Estimates from a network trained on simulations for possibly hypothetical materials:

Formula, Theory, Remark, Metal gate effective work function [eV]
HfAl on amorphous ZrO2, ML-r2SCAN, a learned potential made the glass; this method failed a lab check, 3.78
"crystalline Mo₃Pb–HfO₂ interface, interfacial oxygen 7 nm⁻²", ML-r2SCAN, a learned potential made the glass; this method failed a lab check, 4.65
largely disordered NiTa–HfO₂ interface, ML-r2SCAN, a learned potential made the glass; this method failed a lab check, 3.90
"AuCr–ZrO₂ interface, interfacial oxygen 4.5 nm⁻²", ML-r2SCAN, a learned potential made the glass; this method failed a lab check, 4.78